## β-tetrabromogermane
ML-r2SCAN results
high-frequency dielectric constant ε∞ (r2SCAN): 3.21

## TiZn2Cd2As2O11 (Cc)
ML-HSE06, on the structure from r2SCAN+U results
ε∞ (HSE06): 3.80